Within ML-HSE06, the (20-1) surface of Sr₆Te₂Se₃S (C2/m, no. 12) (from the bulk band edges) is found to have a conduction band minimum below the vacuum level of 2.27 eV.
Within ML-r2SCAN, Na₂InGaF₆ (R3, no. 146) is found to have a band gap Eg neglecting spin-orbit coupling (r2SCAN) of 3.91 eV.
Within ML-r2SCAN+rVV10, V₄GaSiSe₂ (P2/m, no. 10) is found to have a stiffness matrix element C44 of 63.1 GPa.
Ca₅ZnS₆ (C2/m, no. 12) (T = 300 K) was studied in ML-r2SCAN+rVV10, where its frequency at which the normalised accumulated lattice thermal conductivity reaches 90% equals 222 1/cm.
CaPtBr₆ (P-31c, no. 163) was studied in ML-r2SCAN+rVV10 shifted to the HSE06 gap, where its photon energy at which the direct absorption coefficient reaches 1 μm⁻¹ equals 2.80 eV.
Within ML-r2SCAN+rVV10, RaIn₂PaBr₈ (P2/m, no. 10) is found to have an electron DOS mass mde of 12.6 m_0.
Rb₃Li₂I₃Br₂ (I4/mmm, no. 139) was studied in ML-r2SCAN+rVV10 shifted to the HSE06 gap, where its estimated absorption onset relative to the band gap equals 0.103 eV.
Within ML-r2SCAN+U, Fr₂Cs₄Fe₃F₁₂ (I4/mmm, no. 139) is found to have a Poisson's coefficient ν of 0.313.